Learned estimates of DFT results for materials that may not exist (not simulated directly)

[ML-HSE06+SOC] Ge0.28125Si0.71875–Zn0.875Mg0.125S0.375Se0.625 heterointerface grown on Ge(110) (remark: this method failed a lab check): valence band lineup (Si0.71875Ge0.28125 measured from Zn0.875Mg0.125S0.375Se0.625) = 1.36 eV
[ML-HSE06+SOC] Al0.1875In0.8125As–Al0.875In0.125As heterointerface grown on InP(001) (remark: this method failed a lab check): valence band lineup (In0.8125Al0.1875As measured from In0.125Al0.875As) = 0.32 eV
[ML-HSE06+SOC] GaSb0.625As0.375–Ga0.875Al0.125Sb heterointerface grown on Hg0.1875Cd0.8125S(110) (remark: this method failed a lab check): valence band lineup (GaAs0.375Sb0.625 measured from Al0.125Ga0.875Sb) = -0.28 eV
[ML-HSE06+SOC] Ge0.96875Sn0.03125/Si on Ge(001) (remark: this method failed a lab check): valence band lineup (Ge0.96875Sn0.03125 measured from Si) = 0.59 eV
[ML-HSE06+SOC] GaAs0.6875P0.3125/In0.9375Al0.0625P on GaAs(110) (remark: this method failed a lab check): valence band lineup (GaAs0.6875P0.3125 measured from In0.9375Al0.0625P) = 0.17 eV
[ML-HSE06+SOC] ZnSe0.75S0.25–GaAs heterointerface grown on Al0.625Ga0.375P(001) (remark: this method failed a lab check): valence band lineup (ZnS0.25Se0.75 measured from GaAs) = -1.11 eV
[ML-HSE06+SOC] Ga0.0625In0.9375As–AlP heterointerface grown on InP(001) (remark: this method failed a lab check): valence band lineup (In0.9375Ga0.0625As measured from AlP) = 0.75 eV
[ML-HSE06+SOC] In0.1875Ga0.8125N/Mg0.125Cd0.125Zn0.75O on AlN(0001) (remark: this method failed a lab check): valence band lineup (In0.1875Ga0.8125N measured from Mg0.125Cd0.125Zn0.75O) = 0.18 eV
[ML-HSE06+SOC] ZnS0.4375Se0.375Te0.1875–Zn0.875Mg0.125Se0.75Te0.25 heterointerface grown on GaAs(110) (remark: this method failed a lab check): valence band lineup (ZnS0.4375Se0.375Te0.1875 measured from Zn0.875Mg0.125Se0.75Te0.25) = -0.25 eV
[ML-HSE06+SOC] ZnTe–InSb0.8125P0.1875 heterointerface grown on Zn0.5625Cd0.4375Te(110) (remark: this method failed a lab check): valence band lineup (ZnTe measured from InP0.1875Sb0.8125) = -0.71 eV
[ML-HSE06+SOC] Al0.3125In0.6875As–In0.6875Al0.1875Ga0.125As0.125P0.875 heterointerface grown on GaSb(001) (remark: this method failed a lab check): valence band lineup (In0.6875Al0.3125As measured from In0.6875Al0.1875Ga0.125As0.125P0.875) = 0.10 eV
[ML-HSE06+SOC] In0.6875Ga0.3125As0.8125P0.1875–Al0.625Ga0.375As0.125Sb0.875 heterointerface grown on InP(110) (remark: this method failed a lab check): valence band lineup (In0.6875Ga0.3125As0.8125P0.1875 measured from Al0.625Ga0.375As0.125Sb0.875) = -0.58 eV
[ML-HSE06+SOC] MgSe0.5Te0.5/Zn0.5Cd0.5Te on In0.3125Ga0.6875As(110) (remark: this method failed a lab check): valence band lineup (MgSe0.5Te0.5 measured from Zn0.5Cd0.5Te) = -1.10 eV
[ML-HSE06+SOC] Ga0.6875In0.3125As–In0.0625Ga0.9375As0.125Sb0.875 heterointerface grown on InP(110) (remark: this method failed a lab check): valence band lineup (In0.3125Ga0.6875As measured from In0.0625Ga0.9375As0.125Sb0.875) = -0.75 eV
[ML-HSE06+SOC] Ge0.71875Si0.28125–Ge0.0625Si0.9375 heterointerface grown on Si0.96Ge0.04(110) (remark: this method failed a lab check): valence band lineup (Si0.28125Ge0.71875 measured from Si0.9375Ge0.0625) = 0.71 eV
[ML-HSE06+SOC] Zn0.5625Cd0.4375S0.5625Te0.4375–InP heterointerface grown on Hg0.3125Cd0.6875S(110) (remark: this method failed a lab check): valence band lineup (Zn0.5625Cd0.4375S0.5625Te0.4375 measured from InP) = -0.06 eV